Output of a DFT surrogate for known or invented materials (not calculations):

[ML-r²SCAN+U] InVNbO6 (C2/c): bulk modulus = 177 GPa
[ML-r²SCAN] La3Au4Al4 (Immm, no. 71): bulk modulus = 88 GPa
[ML-r²SCAN+rVV10] BaAgTe2 (Cmcm, no. 63): bulk modulus = 37.6 GPa
[ML-PBEsol] ZnScN (Pmma, no. 51): bulk modulus = 127 GPa